Estimates, from a fitted model

ML-estimated second-order elastic constant C44 [GPa]
Co₂NH, 81
IrF4, 18.4
HfTiMo, 40.8
Fe0.8Mn0.2, 129
ReRu₂Mg₂C, 78
FGaSe, 18.2
LiCdF3, 25.6
Er₀.₆Gd₀.₄, 25.3
BaYCl₃O₉, 12.9
Tb₁.₉₅Eu₀.₀₅Ti₂O₇, 100
K₂MnBr₆O₁₈, 12.3
CeAgO₂, 14.2
Mg0.3Fe0.7O, 71
SAlCu₂, 44.9
CeSi₆, 58
Si₀.₂Ge₀.₈O₂, 41.2